Within ML-r2SCAN+rVV10 shifted to the HSE06 gap, SrCa4Ge2Te2S9 (P-1) is found to have a photon energy at which the direct absorption coefficient reaches 1 μm⁻¹ of 2.1 eV.